Surrogate-model predictions

Crystal & Method & Remark & Work of separation W_sep [J/m2] \\
\hline
Fm-3m Al(100) on Pnma LaInO3(110) & surrogate r2SCAN+rVV10 & this method failed a lab check: work of separation & 1.7 \\
Pnma Ir2Si(100) on P4/nmm LaSF(101) & surrogate r2SCAN+rVV10 & this method failed a lab check: work of separation & 1.8 \\
I4/mmm Gd2BiO2(001) on Im-3m W(110) & surrogate r2SCAN+rVV10 & - & 3.5 \\
tetragonal MnIr(112)/fcc Co(100) stack & surrogate r2SCAN+rVV10 & - & 4.3 \\
cubic SrHg(100)/tetragonal LaCuOSe(100) stack & surrogate r2SCAN+rVV10 & this method failed a lab check: work of separation & 1.2 \\
fcc Al(100)/hexagonal Zr₅Al₃C(0001) stack & surrogate r2SCAN+rVV10 & - & 2.9 \\
Fm-3m Cu(111) on Pm-3m HfRu(100) & surrogate r2SCAN+rVV10 & - & 3.8 \\
P6/mmm SrAg5(10-10) on R-3m NaTmS2(10-14) & surrogate r2SCAN+rVV10 & this method failed a lab check: work of separation & 1.1 \\
tetragonal Fe₂B(101)/orthorhombic MoP₂(010) stack & surrogate r2SCAN+rVV10 & - & 3.1 \\
hexagonal WSe₂(0001)/trigonal MgI₂(0001) stack & surrogate r2SCAN+rVV10 & - & 0.2 \\
Im-3m Cs(110) on P42/mnm IrO2(100) & surrogate r2SCAN+rVV10 & - & 1.9 \\
hexagonal Mg(0001)/tetragonal CoPt(001) stack & surrogate r2SCAN+rVV10 & - & 3.4 \\
cubic BAs(110)/monoclinic BiVO₄(111̄) stack & surrogate r2SCAN+rVV10 & - & 1.3 \\
Mg(0001) on TiO2(110) (rutile structure) & surrogate r2SCAN+rVV10 & this method failed a lab check: a work of adhesion's change between two substrates & 1.8 \\
tetragonal YB₄(100)/hexagonal NbN(101̄2) stack & surrogate r2SCAN+rVV10 & - & 2.8 \\
wurtz-stannite Cu₂CdSiS₄(110)/cubic BaS(100) stack & surrogate r2SCAN+rVV10 & - & 0.5 \\
hexagonal Ta₅N₆(0001)/rhombohedral PdCoO₂(0001) stack & surrogate r2SCAN+rVV10 & - & 4.8 \\
β-ThCl₄(001)/cubic NaBr(100) stack & surrogate r2SCAN+rVV10 & - & 0.3 \\
monoclinic TaSe₃(001)/tetragonal HfO₂(100) stack & surrogate r2SCAN+rVV10 & this method failed a lab check: work of separation & 0.5 \\
B2 TiTc(111)/CsCl-type ThTe(110) stack & surrogate r2SCAN+rVV10 & - & 3.2 \\
tetragonal Zr₅Te₄(100)/cubic ZrB₁₂(110) stack & surrogate r2SCAN+rVV10 & - & 1.8 \\
MAX-phase V₂GaC(0001)/orthorhombic YSi(010) stack & surrogate r2SCAN+rVV10 & - & 2.8 \\
Fm-3m Pt(111) on Fm-3m Rb2O(110) & surrogate r2SCAN+rVV10 & this method failed a lab check: work of separation & 1.3 \\
orthorhombic LaYO₃(001)/cubic Ho₂O₃(110) stack & surrogate r2SCAN+rVV10 & - & 1.7 \\